Estimates, from a fitted model

Columns: ML-estimated Debye temperature θ_D [K]; ML-estimated melting temperature T_m [K]; ML-estimated enthalpy of formation [eV/at.]; ML-estimated tensile modulus [GPa]; ML-estimated bulk modulus [GPa]
Ba12ErCo4Cu3: 116 689 -0.04 17.0 15.8
HfNbTiNYb: 263 1825 -0.8 173 130
HfPd$_2$O: 235 1860 -1.5 148 197
Cd6Ga3As7: 219 1038 -0.21 69 59
Nb$_2$MgC: 476 2111 -0.44 216 150
LaWSe: 215 2109 -1.0 98 80
CaZnGe: 338 1287 -0.52 92 57
EuLuSi: 229 1799 -0.68 85 53